{"compound": "Ga0.9375In0.0625Sb/InP0.25As0.75 heterostructure, (001) orientation, at the in-plane lattice constant of GaSb", "method": "ML-HSE06 with spin–orbit coupling", "remark": "this method failed a lab check", "VBM of the first layer relative to the second layer [eV]": 0.6}
{"compound": "Zn2IrGe", "space_group": "P6_3/mmc", "method": "ML-r2SCAN", "B_0 [GPa]": 152}
{"compound": "Bi2O3", "space_group": "Pbcn", "system": "N on O's site", "method": "ML-HSE06", "remark": "further charges may be stable", "(0/−) level relative to the valence band maximum [eV]": 1.1}
{"compound": "amorphous Cu67Nb33", "method": "ML-r2SCAN", "remark": "a learned potential made the glass; the modulus is about 15% above a fully relaxed glass's", "E [GPa]": 108}
{"compound": "HfIr3 on Si(110), with segregated Zr", "method": "ML-r²SCAN with HSE06 band edges", "remark": "this method failed a lab check", "electron injection barrier [eV]": 0.6}
{"compound": "NaP", "space_group": "P2_12_12_1", "system": "nitrogen dopant on a phosphorus site", "method": "ML-HSE06", "remark": "further charges may be stable", "(0/−) level relative to the valence band maximum [eV]": 1.5}
{"compound": "amorphous Hf40Nb22Zr20La18 oxide", "method": "ML-r²SCAN+rVV10", "remark": "a learned potential made the glass", "ΔE_f [eV atom⁻¹]": -3.5}
{"compound": "InNi6Cr2", "space_group": "F222", "method": "ML-r2SCAN", "estimated energy gap [eV]": 0.0}
{"compound": "Ni3Sb on α-Ga2O3(0001)", "method": "ML-r2SCAN", "energy per unit interface area [J m⁻²]": 1.2}
{"compound": "Ni2ZnH3", "space_group": "Cmce", "system": "(001) facet", "method": "ML-RPBE", "H adsorption energy (RPBE) [eV]": -0.2}
{"compound": "ZrSrGeO5", "space_group": "P2_1/c", "method": "ML-r2SCAN", "ε_inf": 3.6}
{"compound": "SrTi0.5Hf0.5O3/LaLu0.25Sc0.75O3 heterostructure, (001) orientation, at the in-plane lattice constant of NdScO3", "method": "an ML model of a dielectric-dependent hybrid with spin–orbit coupling", "remark": "this method failed a lab check", "VBM of the first layer relative to the second layer [eV]": -0.4}
{"compound": "CsTlAuF6", "space_group": "Cm", "method": "ML-r2SCAN", "formation energy from the elements [eV atom⁻¹]": -1.9}
{"compound": "Ba2Hg(BO3)2", "space_group": "P21/c", "method": "ML-r2SCAN", "hole effective mass m_h* [mₑ]": 4}
{"compound": "Bi2Tm4Ca2Te11", "space_group": "P2/m", "system": "(310) facet", "method": "ML-r2SCAN", "remark": "4f levels left out", "IP [eV]": 5.2}
{"compound": "YRh/AlN(0001) interface", "method": "ML-r2SCAN", "energy per unit interface area [J m⁻²]": 1.6}
{"compound": "FeCo2Ga/diamond(110) interface", "method": "ML-r2SCAN", "energy per unit interface area [J m⁻²]": 4.6}
{"compound": "Na4UMo7Se25", "space_group": "P-1", "system": "at 300 K", "method": "ML-r²SCAN+rVV10", "lattice thermal conductivity without isotope scattering [W/m-K]": 0.9}
{"compound": "Cu2CSe3", "space_group": "Cmc2_1", "system": "(010) facet", "method": "ML-r2SCAN", "WF [eV]": 5.2}
{"compound": "amorphous HfO2–largely disordered NiHf interface, with 7 interfacial O atoms per nm²", "method": "ML-r2SCAN", "remark": "a learned potential made the glass", "work of separation W_sep without relaxation [J m⁻²]": 4.0}
{"compound": "WScYO6", "space_group": "Cmm2", "method": "ML-r2SCAN", "isotopically pure average lattice thermal conductivity at 300 K (r2SCAN, BTE) [W/m-K]": 6}
{"compound": "Ga2NiS4", "space_group": "R-3m", "method": "ML-r²SCAN+rVV10", "hole effective mass m_h* [mₑ]": 2.2}
{"compound": "C28H24N2O4S2", "space_group": "P-1", "method": "ML-r²SCAN+rVV10", "hole effective mass m_h* [mₑ]": 8}
{"compound": "amorphous Al2O3–crystalline Ta3RuN4 interface, with 4.5 interfacial O atoms per nm²", "method": "ML-r2SCAN", "remark": "a learned potential made the glass; this method failed a lab check", "effective work function [eV]": 5.1}
{"compound": "amorphous HfO2–BeTi interface", "method": "ML-r2SCAN", "remark": "a learned potential made the glass; this method failed a lab check", "effective work function [eV]": 3.6}
{"compound": "BaTiO3/Ca0.5Ba0.5TiO3 heterostructure, (001) orientation, at the in-plane lattice constant of GdScO3", "method": "an ML model of a dielectric-dependent hybrid with spin–orbit coupling", "remark": "this method failed a lab check", "CBM of the second layer relative to the first layer [eV]": 0.0}
{"compound": "Co2TiO3(TeO3)", "space_group": "P-3", "method": "ML-r²SCAN+U", "formation energy from the elements [eV atom⁻¹]": -1.8}
{"compound": "Ge2S3", "space_group": "P-1", "method": "ML-r²SCAN+rVV10", "formation energy from the elements [eV atom⁻¹]": -0.3}
{"compound": "Mg23Sb3N3", "space_group": "P4mm", "method": "ML-r2SCAN", "formation energy from the elements [eV atom⁻¹]": -0.3}
{"compound": "Ga3Ni2Mo2Pt6", "space_group": "Imm2", "method": "ML-r2SCAN", "formation energy from the elements [eV atom⁻¹]": -0.4}
{"compound": "CuPd(110) on CeO2(110)", "method": "ML-r²SCAN+rVV10 with HSE06 band edges", "electron injection barrier [eV]": 1.1}
{"compound": "Sc2Zr2Si3", "space_group": "C2/m", "system": "neutral scandium vacancy, under scandium-rich conditions", "method": "ML-r2SCAN", "defect formation enthalpy ΔH_f [eV]": 3.2}